Neural-network predictions for known or invented materials (not simulated directly):

crystal	space group	system	method	remark	(+/0) thermodynamic transition level above the valence band edge [eV]
triclinic CaSi7P10	No. 1	Ca_{i}	ML-r²SCAN with HSE06 band edges	further charges may be stable	1.3
orthorhombic MgNiO2	No. 63	Ni_{i}	ML-r²SCAN with HSE06 band edges	further charges may be stable	3.0
trigonal Nd4O5Se	No. 164	Li_{Se}	ML-DD-RSH-CAM	further charges may be stable; 4f levels left out	3.5
tetragonal BeZnTe2	No. 122	Ni_{Zn}	ML-r²SCAN+rVV10 with HSE06 band edges	further charges may be stable	0.0
monoclinic Mg2CdSe3	No. 9	V_{Se}	ML-DFT-HSE06	further charges may be stable	1.5
trigonal Na14Mg2O9	No. 147	N_{O}	ML-r²SCAN with HSE06 band edges	further charges may be stable	1.0
tetragonal Al4C2SeS	No. 82	Si_{Al}	ML-DFT-HSE06	further charges may be stable	2.2
rhombohedral BiI3	No. 148	Pb_{Bi}	ML-r²SCAN+rVV10 with HSE06 band edges	further charges may be stable	0.6